Estimates, from a fitted model

For each compound: ML-estimated formation energy [eV/atom]; ML-estimated volume per atom [Å³]; ML-estimated shear modulus G [GPa]
tantalum telluride (Ta$_9$Te$_2$): -0.16, 19.42, 47.9
SrHN: -0.76, 14.52, 27.2
Si$_6$NiO$_{13}$: -2.90, 12.68, 51
scandium aluminum fluoride (Sc$_2$AlF$_9$) (P-3m1): -4.12, 14.72, 48.9
cadmium indium potassium telluride (Cd$_3$In$_7$K$_3$Te$_{15}$): -0.57, 34.6, 10.7
MgSeO$_4$: -1.67, 12.03, 45.6
lithium sodium lutetium chloride (Li$_2$NaLuCl$_6$) (Fm-3m): -2.31, 22.7, 12.5
SnCl4: -1.07, 31.7, 4.60
Rb5ReO6: -1.81, 19.62, 14.5
CrGe2: -0.04, 14.39, 85
lanthanum oxide (LaO$_2$): -3.27, 14.99, 61
indium nitride (InN$_3$) (Pm-3n): 0.51, 14.28, 27.3
Cd$_2$Sn intermetallic: -0.01, 25.5, 16.3
LaTeBr (Pnma): -2.02, 31.6, 22.1
Pr$_5$Dy$_3$P$_3$RuO$_{21}$: -3.37, 13.39, 54
Sc$_2$Cu intermetallic: -0.23, 19.83, 28.2
LiSN (R3m): -0.33, 14.94, 13.2
mercury gallium telluride (Hg$_2$GaTe$_4$): -0.27, 31.8, 16.2
ordered In$_{0.75}$Ga$_{0.25}$: -0.04, 24.4, 8.0
GeCl$_3$: -1.03, 29.2, 4.79
CsClO$_2$F$_2$: -1.13, 20.3, 5.1
CGe$_2$S: 0.01, 18.19, 27.7
Na$_2$H$_2$TeO$_5$: -1.47, 11.35, 23.1
ErZn$_2$ intermetallic (P6$_3$/mmc): -0.44, 19.65, 42.9